Li3Nd3W2O12 (Ia-3d) was studied in ML-r2SCAN + SOC, where its CB spin-splitting coefficient α equals 0.0000 eV Å.
Ba₂TeS₃ (P2₁/c) was studied in ML-r2SCAN + SOC, where its CB spin-splitting coefficient α equals 0.0000 eV Å.